Estimates for ideal, clean interfaces

Q: What does ML-predicted r²SCAN+rVV10 give for monoclinic Pt3Si(110)/tetragonal ScPO4(110) (remark: this method failed a lab check: work of separation)?
A: The work of separation is 0.8 J/m².